Estimates, from a fitted model

Columns: ML-estimated Debye characteristic temperature [K]; ML-estimated formation energy [eV/atom]; ML-estimated thermal conductivity λ [W/(m K)]; ML-estimated modulus of compression [gigapascals]; ML-estimated fusion temperature [K]
TbCuP2 | 326, -0.97, 23.4, 106, 1477
Mg3In2 (R-3m) | 229, -0.13, 49.4, 42.0, 712
ReMnCa₂Se₆ | 223, -1.11, 1.21, 54, 1288
CuIn (Pnma) | 254, -0.07, 74, 83, 773
CdSr₂Sb₂ | 211, -0.90, 0.97, 37.4, 1289
PbNbS₂ | 188, -1.01, 9.4, 69, 1414
Cu₃CaC | 299, 0.03, 17.6, 96, 1216
Pt2CuO | 204, -0.27, 14.6, 207, 1397
BaMn2Sn2 | 228, -0.37, 2.67, 45.6, 1298
NiTb₂Ge₂ | 325, -0.87, 10.4, 97, 1746
PtNH₁₂C₃ | 245, -0.13, 2.15, 12.0, 344
HgSe₀.₉₉O₀.₀₁ | 146, -0.23, 1.32, 53, 1021
RuNaSb (P4/nmm) | 235, -0.31, 5.8, 51, 1214
SnRhBa | 186, -0.67, 10.1, 36.7, 1388
Hf₅Ga₂.₃₃Sn₀.₆₇ | 271, -0.50, 6.3, 120, 1965
In1.77Sn0.23O3.057 (Ia-3) | 422, -1.91, 5.8, 178, 1982
MoBa₃O₃H (P6₃/m) | 244, -2.17, 1.33, 56, 1560
Be₀.₁B₀.₉ | 1312, -0.08, 41.0, 205, 2007
AsPd₂Ge | 231, -0.44, 12.6, 126, 998
Ga₄Ti₂La | 355, -0.57, 6.9, 94, 1541
Mg₂YbP₂ | 380, -1.14, 4.12, 63, 1815
TiAgAs | 283, -0.52, 1.58, 104, 1467
YSeI | 170, -1.93, 2.30, 22.9, 1570
Sc3Rh11B4 | 401, -0.69, 21.8, 211, 1868